Estimates, from a fitted model

Columns: ML-estimated static dielectric constant; ML-estimated highest zone-centre phonon frequency [cm⁻¹]
Ba2(BO3)(OH) | 12, 2362
EuAl3B4S12 | 9, 908
CuH4I1.3Cl0.7O8 | 6.5, 2582
ScYbO3 | 23, 660
MgRh2Se4 | 13, 289
CsTaSe2O7 | 20, 936
PH5 | 3.5, 2617
PbSn0.24Ti0.76O3 | 250, 785
TaInAg2O5 | 24, 784
Be0.3Zn0.7O | 8, 764
Co2VO3 (Immm, orthorhombic) | 17, 562
P2C12S17O6 | 4.6, 1783
Pnma CrFeBO4 | 10, 1210
Ba5P2Ta2O15 | 14, 1056
GdAl3Ba2O8 | 12, 863
Si0.75Ge0.25O2 | 5.1, 1158